Estimates, from a fitted model

For each compound: ML-estimated melting point [kelvin]; ML-estimated polycrystalline Young's modulus [GPa]; ML-estimated bulk modulus B [GPa]
Mo12Pd [I4/mmm] 2289 262 270
Bi₀.₄₆Sb₁.₅₄Se₂.₀₉S₀.₉₁ 874 42.4 35
Sr₂Rh 993 32.4 31
Rb₂SnBr₅.₅₇I₀.₄₃ 776 16.1 12
Cs7GdSn2I18 760 12.4 9
Ho₂Au₇ 1596 101 120
Nd₄InAsSe₉ 1389 68 55
Ru₂Mn 1926 302 220
Fe₃Eu₀.₁In₁.₉S₂ 1070 80 66
rhombohedral TeZnInSb [R3m] 1094 57 48
Cs₃EuCl₆ 968 17.2 15
cubic GdSn [Pm3̄m] 1790 85 60
YP₄ 1407 103 70
Ni₂O 1466 148 180
VIn₂ 1174 114 78
Li₂Al₃ 937 79 54
Na₆Ag₃Sb₅S₁₄ 789 31.8 27
Bi₂Rh₃STe 1216 90 90
GdNiSi 1665 133 110
MnSi₄C₃ 1785 284 160
Sr2ZrMoO6 2375 198 160
Pt₀.₉₁Ru₀.₀₉ 1798 189 270
CsMgCoBr₆ 725 16.2 13
ZnPdCl6 507 25.2 21
BaAu₃ 1380 52 63
Zr₂ON₂ 2609 258 210
LaCo 1107 45.6 54
SmScS₃ 1750 95 80
Cs8SnSe6 976 16.3 14
NbO₅ 634 47.7 25
Bi₆Rh₉SeS₆ 1230 98 100
Rb₆NiSb₂S₇ 943 23.2 18